Rough figures, taken from calculations and perturbed at random.

Density functional theory with approximate r2SCAN puts the shift of the band offsets (In0.5Al0.5As less InP) for Cl as an interstitial at the interface of In0.5Al0.5As on InP(001) (1.43×10¹⁴ per cm²) (remark: a nearly equal site gives another shift) at -0.06 eV.
The value we adopt for the approximate r2SCAN shift of the band offsets (AlN less GaN) of As_N at the AlN/GaN(0001) interface (0.71 x 10^14 cm^-2) is about -0.06 eV.
For reference, the approximate r2SCAN shift of the band offsets (Si less Si0.75Ge0.25) for Pb in place of Ge or Si at the interface of Si on Si0.75Ge0.25(001) (1.66×10¹⁴ per cm²) (remark: the alloy is an ordered stand-in) is about 0.00 eV.
Approximate r2SCAN predicts the shift of the band offsets (In0.25Ga0.75As less GaAs) for P_As at the In₀.₂₅Ga₀.₇₅As/GaAs(001) interface (1.56 x 10^14 cm^-2) to be 0.01 eV.
Estimated shift of the band offsets (GaP less Si) for Sn_Si at the GaP/Si(001) heterointerface (1.69 x 10^14 cm^-2) (approximate r2SCAN): 0.04 eV.
For Pb replacing Ge or Si at the interface between Si₀.₇₅Ge₀.₂₅ and the Si(110) substrate (1.19 x 10^14 cm^-2) (remark: the alloy is an ordered stand-in), the approximate r2SCAN shift of the band offsets (Si0.75Ge0.25 less Si) is 0.0 eV.
This section concerns Al_Ga or Al_In at the In₀.₂₅Ga₀.₇₅N/GaN(0001) interface (2.85 x 10^14 cm^-2), whose shift of the band offsets (In0.25Ga0.75N less GaN) in approximate r2SCAN is 0.04 eV.
The approximate r2SCAN prediction for the shift of the band offsets (In0.5Ga0.5As less InP) of Al_Ga or Al_In at the In₀.₅Ga₀.₅As/InP(001) interface (0.72 x 10^14 cm^-2) is about 0.0 eV.
Approximate r2SCAN | N_As at the In₀.₅Al₀.₅As/In₀.₅Ga₀.₅As(001) interface (0.72 x 10^14 cm^-2) | shift of the band offsets (In0.5Al0.5As less In0.5Ga0.5As) | 0.0 eV
